1. La3IrRh (C2/m): ML-r²SCAN colour CIELAB (L*) 73.7